Task: estimate the ML-r2SCAN+U result for NiBO₂ (space group P1).
Answer: CBM effective mass 6.3 m_e

Q: What does ML-r²SCAN give for Ba₆NaCa₄TaO₁₃ (space group P4)?
A: The CBM effective mass is 0.77 m_e.

Q: What does ML-r2SCAN+U give for Ni₃TiO₅ (space group Pmm2)?
A: The CBM effective mass is 2.62 m_e.

Task: estimate the ML-r2SCAN+rVV10 result for NbCl₂F₂ (space group Cmc2₁).
Answer: CBM effective mass 6.5 m_e

Task: estimate the ML-r²SCAN result for CsAgAc2F8 (space group Pmmm).
Answer: CBM effective mass 0.63 m_e

Task: estimate the ML-r²SCAN result for YScAlBiO6 (space group P-1).
Answer: CBM effective mass 1.11 m_e

Q: What does ML-r²SCAN give for K3Na4Si3(YF4)F18 (space group Imm2)?
A: The CBM effective mass is 0.62 m_e.

Q: What does ML-r²SCAN give for La2CdO6 (space group P21/c)?
A: The CBM effective mass is 1.86 m_e.

Task: estimate the ML-r2SCAN+rVV10, without spin-orbit coupling, over all directions result for Cd₅Ga₁₀S₁₂O₈ (space group P2₁/m).
Answer: CBM effective mass 0.29 m_e

Task: estimate the ML-r2SCAN+rVV10 result for Ra₂PbS₃ (space group I4̄2d).
Answer: CBM effective mass 0.51 m_e

Task: estimate the ML-r2SCAN+rVV10 result for TaOI₂Cl (space group C2/m).
Answer: CBM effective mass 2.57 m_e

Task: estimate the ML-r2SCAN+rVV10 result for Na₇PrNp₂Se₁₀ (space group P3m1).
Answer: CBM effective mass 5.6 m_e

Task: estimate the ML-r²SCAN result for KNa₃Ag₂As₂ (space group Pm).
Answer: CBM effective mass 0.272 m_e

Q: What does ML-r2SCAN+rVV10 give for Fr₂TlNdBr₆ (space group P2₁/c)?
A: The CBM effective mass is 1.18 m_e.

Task: estimate the ML-r2SCAN+rVV10 result for LiGaSe₂ (lithium gallium selenide) (space group P1̄).
Answer: CBM effective mass 0.33 m_e

Q: What does ML-r2SCAN+U give for NaPuW₂O₈ (space group I4̄)?
A: The CBM effective mass is 10.3 m_e.

Q: What does ML-r²SCAN give for K₃TeF₇ (space group I4₁/a)?
A: The CBM effective mass is 3.2 m_e.

Q: What does ML-r²SCAN give for terbium ruthenate pyrochlore?
A: The CBM effective mass is 1.24 m_e.

Task: estimate the ML-r²SCAN result for Sr₂SbO₃N (space group Cmcm).
Answer: CBM effective mass 0.33 m_e

Q: What does ML-r²SCAN give for Ca₂Hf₇O₁₆ (space group R3̄)?
A: The CBM effective mass is 3.6 m_e.

Q: What does ML-r2SCAN+rVV10 give for Mn₃Bi₄Sb₆Te₁₈ (space group C2)?
A: The CBM effective mass is 0.39 m_e.

Task: estimate the ML-r²SCAN result for RbTl(HF₂)₂ (space group I422).
Answer: CBM effective mass 0.94 m_e

Q: What does ML-r2SCAN+rVV10 give for K2Rb3Np3U2Sb2S14 (space group Pmm2)?
A: The CBM effective mass is 4.0 m_e.

Q: What does ML-r2SCAN+rVV10 give for Zn₂SiTe₄ (space group I4̄)?
A: The CBM effective mass is 0.43 m_e.

Task: estimate the ML-r²SCAN result for LiSb₃O₈ (space group P2₁/c).
Answer: CBM effective mass 0.33 m_e

Q: What does ML-r2SCAN+U+rVV10 give for Na₃LiMn₃Au₂Cl₁₆ (space group P2₁/c)?
A: The CBM effective mass is 5.2 m_e.

Q: What does ML-r2SCAN+rVV10 give for C₁₂H₂₆N₆O₈ (space group P1̄)?
A: The CBM effective mass is 6.8 m_e.

Task: estimate the ML-r²SCAN result for ordered Sc₀.₁₂₅Al₀.₈₇₅N (space group Cm).
Answer: CBM effective mass 0.36 m_e

Task: estimate the ML-r2SCAN+rVV10 result for C₁₆H₁₂O₁₁U (space group P1̄).
Answer: CBM effective mass 33 m_e

Task: estimate the ML-r2SCAN+U result for CsCdCrF₆ (space group Imma).
Answer: CBM effective mass 1.32 m_e

Task: estimate the ML-r²SCAN result for NaTaS₂ (space group I4/mmm).
Answer: CBM effective mass 0.51 m_e

Task: estimate the ML-r2SCAN+rVV10 result for SrZnAsCl (space group R3̄m).
Answer: CBM effective mass 0.210 m_e